Machine-learning estimates, not calculations

Calculations on Sb on C's site next to Se on Si's site in 4H-SiC (P63mc) with estimated HSE06 (remark: shallow levels aren't counted) yield a +1/0 level, VBM-referenced of 3.03 eV.

Calculations on the nearest-neighbour pair of interstitial N and substitutional La on the Hf site in monoclinic HfO2 (P21/c) with surrogate HSE06 yield a pair binding energy at total charge -2 of 0.16 eV.

Calculations on H_i, q = -1 in InP (zinc-blende) with ML-predicted r2SCAN yield a kinetic barrier to long-range diffusion of 1.12 eV.

With ML-estimated HSE06, we obtain for Ca on Zn's site next to Ge on Zn's site in crystalline InGaZnO4, with Ga and Zn ordered in rows a binding energy, neutral complex from neutral partners of 0.09 eV.